Surrogate-model predictions

estimated r2SCAN+rVV10 gives Pd2B(101) [Pnnm]/B6O(01-12) [R-3m] (remark: this method failed a lab check: work of separation) a work of separation of 2.9 J/m².

estimated r2SCAN+rVV10 gives Rh(001)/V-ended V3Si(111) (remark: this method has passed no lab check, and failed one on pairs that react) a work of separation of 5.7 J/m².

estimated r2SCAN+rVV10 predicts that VIr3(100) [Pm-3m]/Sc5Ge3(10-10) [P63/mcm] has a work of separation of 4.9 J/m².

estimated r2SCAN+rVV10 predicts that HfSi(210) [Pnma]/WSi2(001) [I4/mmm] has a work of separation of 2.8 J/m².

estimated r2SCAN+rVV10 predicts that TmAu(100) [Pm-3m]/Cr2AlC(0001) [P63/mmc] has a work of separation of 3.5 J/m².

estimated r2SCAN+rVV10 gives Pm-3n Nb3Au(110) on I41/amd ScPO4(100) (remark: this method failed a lab check: work of separation) a work of separation of 1.4 J/m².

estimated r2SCAN+rVV10 gives Imm2 Cu2GeTe3(121) on C2/c SrGa4O7(100) (remark: this method failed a lab check: work of separation) a work of separation of 1 J/m².

estimated r2SCAN+rVV10 predicts that LaGa2(0001) [P6/mmm]/MgI2(0001) [P-3m1] (remark: this method failed a lab check: work of separation) has a work of separation of 0.7 J/m².